Calculated results with some random noise added

approximate HSE06 run on ordered Hf0.5Zr0.5O2 (space group Pc, no. 7), complex of Y replacing Zr and Mg replacing Hf (YZr–MgHf), an ordered alloy finished: binding energy (positive if they attract) (Mg_Hf(-2) + Y_Zr(-1) → Mg_Hf–Y_Zr(-3)) = -0.43 eV
approximate HSE06 run on hexagonal lanthanum(III) oxide (space group P-3m1, no. 164), complex of N replacing O and N replacing O (NO–NO) (remark: a level of N_O–N_O may be missing) finished: binding energy (positive if they attract) (N_O(-1) + N_O(-1) → N_O–N_O(-2)) = -0.53 eV
approximate HSE06 run on rutile germanium oxide, complex of Si replacing Ge and Ga replacing Ge (SiGe–GaGe) finished: binding energy (positive if they attract) (Ga_Ge(-1) + Si_Ge(0) → Ga_Ge–Si_Ge(-1)) = -0.02 eV
approximate HSE06 run on 4H-SiC (space group P63mc), B on C's site next to Si on C's site finished: binding energy (positive if they attract) (between neutral defects) = 1.02 eV
approximate HSE06 run on HfSiO4 (space group I41/amd), vacancy of Hf next to a vacancy of O (remark: the host may rearrange around v_Hf–v_O(+2)) finished: binding energy (positive if they attract) (v_Hf(0) + v_O(+2) → v_Hf–v_O(+2)) = 1.95 eV
approximate HSE06 run on C (space group Fd-3m), interstitial C next to interstitial H finished: binding energy (positive if they attract) (Fermi level at mid-gap) = 3.91 eV
approximate HSE06 run on Si (silicon), complex of Te on a lattice site and Ga on a lattice site (TeSi–GaSi) finished: binding energy (positive if they attract) (Ga_Si(-1) + Te_Si(+1) → Ga_Si–Te_Si(0)) = 1.04 eV
approximate HSE06 run on alpha-Al2O3 (space group R-3c), Y on Al's site next to Y on Al's site finished: binding energy (positive if they attract) (Y_Al(0) + Y_Al(0) + e⁻ → Y_Al–Y_Al(-1)) = 0.43 eV
approximate HSE06 run on monoclinic hafnium dioxide (space group P21/c, no. 14), complex of interstitial Li and Sr replacing Hf (Li_i–Sr_Hf) finished: binding energy (positive if they attract) (Sr_Hf(-2) + Li_i(+1) → Sr_Hf–Li_i(-1)) = 0.86 eV
approximate HSE06 run on cuprite dicopper oxide, complex of interstitial H and Mg replacing Cu (H_i–Mg_Cu) (remark: the host may rearrange around Mg_Cu–H_i(+1)) finished: binding energy (positive if they attract) (Mg_Cu(+1) + H_i(0) → Mg_Cu–H_i(+1)) = 0.86 eV
approximate HSE06 run on AlN (aluminum nitride), complex of Ti replacing Al and C replacing N (TiAl–CN) finished: binding energy (positive if they attract) (Fermi level at mid-gap) = 1.09 eV
approximate HSE06 run on monoclinic gallia, complex of N replacing O and Al replacing Ga (NO–AlGa) finished: binding energy (positive if they attract) (Al_Ga(0) + N_O(+1) → Al_Ga–N_O(+1)) = -0.01 eV
approximate HSE06 run on InP (indium(III) phosphide), complex of Si replacing In and O replacing P (SiIn–OP) finished: binding energy (positive if they attract) (O_P(0) + Si_In(+1) + e⁻ → O_P–Si_In(0)) = 1.94 eV
approximate HSE06 run on bixbyite In2O3 (space group Ia-3), Hf on In's site next to interstitial O finished: binding energy (positive if they attract) (Fermi level at mid-gap) = 0.46 eV
approximate HSE06 run on GaN (gallium(III) nitride), complex of Mg replacing Ga and C replacing N (MgGa–CN) finished: binding energy (positive if they attract) (Fermi level at mid-gap) = -0.07 eV
approximate HSE06 run on GaAs (gallium(III) arsenide), complex of the Ga vacancy and In replacing Ga (VGa–InGa) (remark: In_Ga–v_Ga can rearrange into a lower defect; v_Ga can rearrange into a lower defect) finished: binding energy (positive if they attract) (Fermi level at the conduction band's bottom) = 0.13 eV
approximate HSE06 run on MgO (magnesia), complex of Sc replacing Mg and B replacing Mg (ScMg–BMg) finished: binding energy (positive if they attract) (B_Mg(0) + Sc_Mg(+1) → B_Mg–Sc_Mg(+1)) = 0.29 eV